| Crystal | Symmetry | Case | Method | Result |
|---|---|---|---|---|
| Zr₃Rh₄P₄ | #71 | - | ML-r²SCAN | ⟨ε2^inter⟩ (800–2500 nm) 29.2 |
| ZnGa2SnP4 | I-42m | at 300 K | ML-r²SCAN | κph 51 W/(m K) |
| CaCdSi | #216 | (110) face, from the bulk band edges | ML-r²SCAN | conduction band minimum below the vacuum level 3.08 eV |
| Ca2Al17 | R-3m | - | ML-r²SCAN | ρ × λ (worst axis) 13.5 ×10⁻¹⁶ Ω m² |